Properties predicted by machine learning for known or invented materials.

When ScZr3Al2 (P63/mmc) is calculated with ML-DFT-r2SCAN, the V/N is 20.8 Å³ per atom.